Estimated by a model fitted to DFT

Al2O3 in R-3c, interstitially diffusing As, q = +1, corundum | surrogate r2SCAN | diffusion barrier 2.15 eV
InGaZnO4, interstitially diffusing W in charge state +2, ordered crystalline | ML-predicted r2SCAN | long-range migration barrier 1.24 eV
BeO in P63mc, Ru migration by the interstitial mechanism, wurtzite, charge 0 | surrogate r2SCAN | migration enthalpy 0.98 eV
zinc-blende ZnSe, Nb_Zn + V_Zn complex, q = -2 | ML-estimated r2SCAN | migration barrier 1.64 eV
monoclinic ZrO2, mobile interstitial Fe in charge state +1 | ML-r2SCAN | long-range migration barrier 2.72 eV
SnO in P4/nmm, +3 state of mobile interstitial Cr, tetragonal | ML-estimated HSE06 | migration barrier 1.07 eV
4H-SiC, W interstitial, q = +2 | ML-predicted r2SCAN | diffusion barrier 2.68 eV
AlAs in F-43m, vacancy-assisted N on As sites (with V_As) [-3], zinc-blende | ML-r2SCAN | long-range migration barrier 2.7 eV
Ge in Fd-3m, -1 state of substitutional Co on the Ge sublattice diffusing with a Ge vacancy, diamond-cubic | ML-estimated HSE06 | rate-limiting migration barrier 1.18 eV
YOF in R-3m, Ar_int^0, rhombohedral | surrogate HSE06 | diffusion barrier 1.32 eV
α-quartz GeO2 in P3121, vanadium interstitial migration, 1+ charge state | estimated r2SCAN meta-GGA | migration barrier 0.74 eV
LiTaO3 in R3c, niobium migration by the interstitial mechanism, rhombohedral, charge +1 | ML-predicted HSE06 | migration barrier 1.81 eV